Machine-learning estimates for real and hypothetical materials (not calculations).

Formula & Symmetry & System & Method & Remark & Result \\
\hline
TaCr2C2P & #194 & - & ML-DFT-r2SCAN & - & predicted band gap 0.00 eV \\
Ca10Al4Cu3Pd2Au6 & #166 & - & ML-DFT-r2SCAN & - & energy of formation -0.64 eV/atom \\
CoTeO4·H2O & #15 & (011)-oriented surface, from the bulk band edges & ML-DFT-r2SCAN & - & ionization energy 6.47 eV \\
Tb2SeS & #160 & (11-20)-oriented surface & ML-DFT-r2SCAN & - & work function 2.77 eV \\
Sr6Mg2CuW3O18 & #2 & - & ML-DFT-HSE06 & without LO-TO splitting & top optical phonon 889 cm-1 \\
Li3NbS4 & P-62m & - & ML-r2SCAN+rVV10 & - & bulk modulus 45.2 GPa \\
TaC contact to ZnTe (110) & - & - & ML-DFT-r2SCAN & - & interface energy 1.44 J/m² \\
Al(111) on GeO2(0001) (quartz structure) & - & - & ML-r2SCAN+rVV10 with HSE06 band edges & - & electron barrier 0.28 eV \\
W & #166 & W vacancy diffusion, path: the easiest & ML-r2SCAN+rVV10 on a learned potential's paths & - & migration barrier 1.93 eV \\
MgTl2Se4 homobilayer & - & - & ML-r2SCAN+rVV10 & this method failed a lab check & work of separation 0.275 J/m² \\
Sc4In2O & #139 & - & ML-r2SCAN+rVV10 & - & shear modulus 46.8 GPa \\
SrZr on an a-HfO2 substrate & - & - & ML-DFT-r2SCAN & a learned potential made the glass & unrelaxed work of separation 2.73 J/m² \\
K4TaNb3O8Br8 & #13 & - & ML-r2SCANh & - & electronic permittivity 3.59 \\
Li2Ca4Si4O13 & #2 & - & ML-DFT-HSE06 & - & predicted band gap 6.61 eV \\
Al3Tl12In12Se2S26 & #147 & - & ML-DFT-r2SCAN & - & mean lattice thermal conductivity with one isotope of each element at 300 K by the Boltzmann equation in r2SCAN 0.49 W/(m K) \\
Na2MgZnF6 & #14 & - & ML-DFT-r2SCAN & - & mean electron mass 0.56 m_e \\
NdMnAsTe & #2 & - & ML-DFT-r2SCAN & - & mean electron mass 0.96 m_e \\
Pd (111)/BaAgP (10-12) interface & - & - & ML-r2SCAN+rVV10 with HSE06 band edges & this method failed a lab check & electron barrier 0.52 eV \\
Sc2PdSi3 & #59 & (001)-oriented surface & ML-DFT-r2SCAN & - & work function 3.49 eV \\
PbI2 monolayer in contact with CuZn (110) & - & - & ML-r2SCAN+rVV10 with HSE06 band edges & this method failed a lab check & electron barrier 0.25 eV \\
orthorhombic Al2W3O12 & - & interstitial N atom (N_i), under the most favorable growth conditions for the defect & ML-r2SCAN with HSE06 band edges & further charges may be stable & formation energy with Fermi level in mid gap 4.96 eV \\
InGeNbS5 & #2 & - & ML-DFT-r2SCAN & - & mean electron mass 0.59 m_e \\
Zr3NiRhPdAl3 & #174 & - & ML-DFT-r2SCAN & - & plasma frequency 3.11 eV \\
SrCuMg14O16 & #47 & calculated at 300 K & ML-DFT-r2SCAN & - & isotopically pure lattice thermal conductivity 9.3 W/(m K) \\